Rough figures, taken from calculations and perturbed at random.

We consider a nearest-neighbor As_Si–P_Si pair in diamond cubic silicon (Fd-3m), for which the approximate hybrid DFT (HSE06) binding energy (positive if they attract) (between neutral defects) is 0.20 eV.
Note on TiAl3 on diamond(001) (remark: this method failed its lab check): electron barrier with approximate r²SCAN with HSE06 band edges is about 3.2 eV.
In this work, the transition level above valence band (+4/+3) for a nearest-neighbor C_N–C_N pair in 2H-aluminum nitride (remark: C_N–C_N(+4) may not be converged; C_N–C_N(+3) may not be converged) at the approximate PBE0 level is about 0.8 eV.
Estimated electron barrier for ZrGa2 on α-Ga2O3(0001) (remark: this method failed its lab check) (approximate r²SCAN with HSE06 band edges): 0.15 eV.
The table lists the approximate HSE06 with spin–orbit coupling segregation energy from the bulk for an atom of boron inserted among 1 Ti, 2 Ge and 1 Si neighbours in a void of the amorphous Ti₀.₅₀(Si,Ge)0.50 contact film on Si₀.₅Ge₀.₅ (sample no. 4, site no. 3) as -0.90 eV.
Modelling substitutional Al on Si site 3 of plane 5, with 4 Si nearest neighbors, in wide sample 3 of an amorphous Ti₀.₅₀Si₀.₅₀ contact to Si with approximate HSE06 with spin–orbit coupling, one finds that the segregation energy from the bulk is -0.86 eV.
Approximate hybrid DFT (HSE06) | Sb in place of Ge or Si at the interface of Si0.75Ge0.25 on Si(110) (1.19×10¹⁴ per cm²) (remark: the alloy is an ordered stand-in) | segregation energy (from the interior of Si0.75Ge0.25) | about 0.05 eV
